ML-r²SCAN+rVV10 predicts that P-3m1 HfTe2(0001) on Pbcn Mo2C(111) (remark: this method failed a lab check) has a work of separation of 1.53 J/m². ML-r²SCAN+rVV10 predicts that marcasite-type CuSe₂(010) deposited on fcc Cu(110), coincidence cell 4 (remark: this method failed a lab check) has a work of separation of 1.90 J/m². ML-r²SCAN+rVV10 gives orthorhombic P₂O₅(100) deposited on cubic RuAl(110), coincidence cell 2 (remark: this method failed a lab check) a work of separation of 0.41 J/m². ML-r²SCAN+rVV10 gives rhombohedral RbLaSe₂(101̄1) deposited on cubic GaAs(110) (remark: this method failed a lab check) a work of separation of 0.34 J/m². ML-r²SCAN+rVV10 gives hexagonal NiSb(101̄1) deposited on rhombohedral RbNdO₂(101̄4) (remark: this method failed a lab check) a work of separation of 1.17 J/m². ML-r²SCAN+rVV10 predicts that tetragonal BaTe₃(001) deposited on orthorhombic RuGa₂(001) (remark: this method failed a lab check) has a work of separation of 1.38 J/m². ML-r²SCAN+rVV10 predicts that rock-salt ErAs(100) deposited on orthorhombic K₂Se₃(010) (remark: this method failed a lab check) has a work of separation of 0.64 J/m². ML-r²SCAN+rVV10 predicts that cubic SrPd₂(110) deposited on fcc Au(100), coincidence cell 3 (remark: this method failed a lab check) has a work of separation of 2.62 J/m². ML-r²SCAN+rVV10 predicts that tetragonal HfO₂(101) deposited on 4H SiC(112̄0) (remark: this method failed a lab check) has a work of separation of 2.64 J/m². ML-r²SCAN+rVV10 predicts that Pa-3 PtP2(100) on Pm-3m BaZrO3(100), fit 3 (remark: this method failed a lab check) has a work of separation of 1.24 J/m². ML-r²SCAN+rVV10 gives antifluorite Na₂O(110) deposited on orthorhombic Ta₃S₂(010) (remark: this method failed a lab check) a work of separation of 0.54 J/m². ML-r²SCAN+rVV10 predicts that tetragonal Sn(110) deposited on orthorhombic CsS(011) (remark: this method failed a lab check) has a work of separation of 0.34 J/m².